# ML estimates for known or invented materials (not calculations)

Ni(111)/YAlO3(001) by ML-r²SCAN+rVV10 with HSE06 band edges → electron barrier 3.55 eV
Ag(001)/CaZrO3(001) by ML-r²SCAN+rVV10 with HSE06 band edges → electron barrier 2.01 eV
Ir(001)/Nb2O5(100) by ML-r²SCAN+rVV10 with HSE06 band edges → electron barrier 0.94 eV
V(110)/ZnTiO3(0001) by ML-r²SCAN+rVV10 with HSE06 band edges → electron barrier 0.71 eV
Re(0001)/NaF(110) by ML-r²SCAN+rVV10 with HSE06 band edges → electron barrier 3.28 eV
Na(110)/Li3PO4(010) by ML-r²SCAN+rVV10 with HSE06 band edges → electron barrier 2.73 eV
RuAl(110)/Ti-terminated PbTiO3(100) by ML-r²SCAN+rVV10 with HSE06 band edges → electron barrier 0.73 eV
Pd(111) on Bi2O3(010) (bismite structure) by ML-r²SCAN+rVV10 with HSE06 band edges → electron barrier 1.68 eV
Mo(110)/WO3(010) by ML-r²SCAN+rVV10 with HSE06 band edges → electron barrier -0.13 eV
Cu(111)/Li2CO3(001) by ML-r²SCAN+rVV10 with HSE06 band edges → electron barrier 4.13 eV
Al(001)/BaO-terminated BaSnO3(001) by ML-r²SCAN+rVV10 with HSE06 band edges → electron barrier -0.70 eV
Mg(0001)/Hf-terminated SrHfO3(101) by ML-r²SCAN+rVV10 with HSE06 band edges → electron barrier 1.57 eV